Surrogate-model predictions

Task: estimate the surrogate r²SCAN+rVV10 result for Sc$_{2}$C(0001) (P$\bar{3}$m1) with a Zr$_{3}$Te(110) (I$\bar{4}$) overlayer.
Answer: work of separation 2.7 J m-2

Q: What does surrogate r²SCAN+rVV10 give for Tl$_{2}$O(0001) (R$\bar{3}$m) with a ThCu$_{2}$P$_{2}$(10$\bar{1}$1) (P$\bar{3}$m1) overlayer?
A: The work of separation is 0.6 J m-2.

Q: What does surrogate r²SCAN+rVV10 give for the interface between Pd(111) and N-terminated Ta$_{2}$N(11$\bar{2}$1) (ε-Fe2N structure) (remark: this method has passed no lab check, and failed one on pairs that react)?
A: The work of separation is 3 J m-2.

Q: What does surrogate r²SCAN+rVV10 give for SiGe(110) (F$\bar{4}$3m) with a TiH$_{2}$(112) (I4/mmm) overlayer (remark: this method failed a lab check: work of separation)?
A: The work of separation is 1.9 J m-2.